Surrogate-model predictions for materials that may not exist (not simulated directly):

Compound  Space group  Case  Theory  Result
AuIrGe2  Cmcm, orthorhombic  -  ML-r²SCAN  interconnect figure of merit ρλ 23.0 ×10⁻¹⁶ Ω m²
Sr3Si2B6O16  Pmma, orthorhombic  (100) slab  ML-r²SCAN  offset of occupied surface levels above the VB edge 0.539 eV
RuCu8  I4/mmm, tetragonal  -  ML-r²SCAN  Im ε_inter at ħω = 1.5 eV 32.7
Hf3ZnRu4  Pmmm, orthorhombic  -  ML-r²SCAN  elastic anisotropy index Aᵁ 0.167
Np4Zr5P5N4  I4/mmm, tetragonal  -  ML-r²SCAN  modulus of the electron spin polarization P(EF) 0.7 %
manganese selenate (MnSeO4)  P-1, triclinic  -  ML-r2SCAN+U  maximum magnetic moment on an individual atom 4.2 Bohr magnetons
MgCuIn  P-62m, hexagonal  -  ML-r²SCAN  minimum plasma frequency 5.84 eV
Ba2SrLuF9  P-1, triclinic  -  ML-r2SCAN+rVV10 shifted to the HSE06 gap  refractive index at a wavelength of 589 nm 1.53
Ba3ZrGa20Co3Ag6  P-1  -  ML-r²SCAN  minimum plasma frequency 2.00 eV
Ca5MnIn4  P4/mmm, tetragonal  -  ML-r²SCAN  single-crystal elastic constant C12 30 GPa
NiMoO3  P-1, triclinic  -  ML-r²SCAN  conduction-band effective mass along c 4.7 m_e
Sr6SeS5  C2/m, monoclinic  -  ML-r2SCAN+rVV10 shifted to the HSE06 gap  long-wavelength refractive index 2.10